Surrogate-model predictions for materials that may not exist

Crystal	Symmetry	System	Functional	Remark	Result
BeMgTe₂	P3	-	ML-r2SCAN	-	highest polar longitudinal frequency 459 cm-1
Al₃RhAg₄Y₂	P4̄m2	-	ML-r2SCAN	-	permittivity at 633 nm (ε2) 10
ScBe3Sn4Ir8	I41/amd	-	ML-r2SCAN	-	unscreened plasma energy of free electrons 4.3 eV
WMn₂Zr₃Se₃O₈	P2₁	-	ML-r2SCAN	-	strongest infrared line's intensity 2911 km/mol
SnAl₃Sr	I4mm	-	ML-r2SCAN	-	formation energy with spin-orbit coupling -0.3 eV/atom
Mn₄SrO₅	P1̄	-	ML-r2SCAN+U	-	predicted least direct gap 1.9 eV
Ga₅Ir₆Co	Immm	-	ML-r2SCAN	-	width of hyperbolic range 0.00 eV
manganese sesquioxide	Fdd2	-	ML-r2SCAN+U and HSE06	-	refractive index 2.4
cadmium metaarsenate	P3̄1m	-	ML-r2SCAN	-	predicted least direct gap with spin-orbit coupling 3.4 eV
CaTbBiSe4	Pmm2	at 300 K	ML-r2SCAN+rVV10	-	median lifetime (heat carriers) 10 ps
TeRu	Pm3̄m	-	ML-r2SCAN	-	net moment 0.00 μB per atom
Fr3K2IBr4	C2/c	-	ML-r2SCAN+rVV10	-	predicted least direct gap 4.1 eV
FeIn₇V₈Ge₇F₄₆	P3	-	ML-r2SCAN+U+rVV10	-	widest phonon gap 32 cm-1
Ni₄Ga₄YNd	I4/mmm	-	ML-r2SCAN	4f moments left out	lead of parallel spins over the best other order 0 meV per magnetic atom
AuMn2Co3	Cmmm	-	ML-r2SCAN	-	cohesive energy with spin-orbit coupling 4.0 eV/atom
Ca₄In₄SiSn₂S₄	P3m1	-	ML-r2SCAN+rVV10	-	predicted least direct gap 0.7 eV